Within ML-r²SCAN, Na3AlV2O8 in C2/m is found to have a D_calc of 3.30 g/cc.